Surrogate-model predictions for materials that may not exist (not calculations).

- Pd8As (C2/m): ML-r²SCAN universal anisotropy index A^U 3.3